Surrogate-model predictions

Formula & Functional & Remark & Work of separation [J m-2] \\
\hline
P4/mmm TiAlN2(001) [rock salt (100)] on Cmce LaOS(110) & ML-predicted r²SCAN+rVV10 & this method failed a lab check: work of separation & 1.27 \\